Estimates, from a fitted model

Columns: ML-estimated E_g [electronvolts]; ML-estimated highest phonon frequency [cm⁻¹]; ML-estimated thermal conductivity k [W/(m K)]; ML-estimated bulk modulus [GPa]
HgCr1.98Sc0.02O4 (Fd-3m, #227): 2.1 688 4.7 179
Ba2MnRuO6: 0.75 705 2.3 126
Na0.1K0.9AsSe2 (Cc, #9): 1.9 281 0.77 15.8
CrCu2I3O11: 2.1 851 1.4 45.4
H5Gd(CrO4)4: 2.4 1861 2.1 34.9
Mg6AlSb2: 0.8 276 9 42.1
Ga4HgAs4Se: 1.0 284 2.8 69
SrGdZn3GaO7 (P63mc, #186): 3.8 690 3.5 124